Formula	Symmetry	Theory	Resistivity at 300 K [μΩ cm]
MnSrSi	P2_13	ML-PBEsol+SOC	123
IrCu5InLaCa2	P4mm	ML-r2SCAN	29
hafnium carbide (HfC)	Cmcm	ML-r2SCAN	15
Au12W	Im-3	ML-r2SCAN	23
PtFeSb4	P2/m	ML-r2SCAN	33
AuHo	Pm-3m	ML-r2SCAN	24
Zn2Ni3Ca	Pmm2	ML-PBEsol	12
PtSrBa	C2/m	ML-r2SCAN	27